## (103)-oriented TiFe2La2 surface [I4/mmm]
ML-r²SCAN results
scalar surface stress ½ Tr f (positive if tensile): 0.59 N/m